Properties predicted by machine learning for materials that may not exist (not simulated directly)

* Fe<sub>5</sub>Ag<sub>8</sub>RuSe<sub>12</sub> (iron silver ruthenium selenide) (Fm-3m, cubic): ML-HSE06 predicted electronic band gap 0.20 eV
* Ag2PdMnS4 (Cmmm), (110) surface: ML-r2SCAN surface energy 0.44 J/m²
* melt-quenched amorphous Si-Ge-Se (30 at.% Ge and 20 at.% Se, balance Si): ML-r²SCAN with HSE06's shift (remark: a learned potential made the glass; this method failed a lab check) predicted Tauc gap 1.03 eV
* cubic GeTe(110) covered by tetragonal TmOI(001): ML-r²SCAN+rVV10 (remark: this method failed a lab check) work of separation (WoS) 0.23 J/m²
* Pb(111)/paratellurite-structured TeO<sub>2</sub>(100): ML-r²SCAN+rVV10 with HSE06 band edges φ<sub>Bn</sub> 1.59 eV
* tetragonal SrTiN<sub>2</sub>(001) covered by L12 TmIn<sub>3</sub>(110): ML-r²SCAN+rVV10 (remark: this method failed a lab check) work of separation (WoS) 1.26 J/m²
* CaMgAsBr (R-3m): ML-r²SCAN+rVV10 predicted electronic band gap 2.27 eV
* Au<sub>3</sub>KPbTe<sub>6</sub>Zn<sub>2</sub> (P-1, triclinic): ML-r²SCAN+rVV10 predicted electronic band gap 0.91 eV
* C<sub>15</sub>Mg<sub>8</sub>N<sub>32</sub>Si<sub>5</sub>(001) (Pnma, orthorhombic): ML-r2SCAN IP 6.21 eV
* LiTi2TaN4 (P4/mmm): ML-r2SCAN G-modulus 201 GPa
* melt-quenched amorphous Te<sub>0.48</sub>Sb<sub>0.25</sub>Ge<sub>0.15</sub>S<sub>0.12</sub>: ML-r²SCAN+rVV10 (remark: a learned potential made the glass) ΔE<sub>form</sub> -0.01 eV/atom
* CsRbPt intermetallic (P6<sub>3</sub>/mmc, hexagonal): ML-r²SCAN+rVV10 κ<sub>L</sub> (avg., isotopically pure, 300 K, r2SCAN-BTE) 0.75 W/(m·K)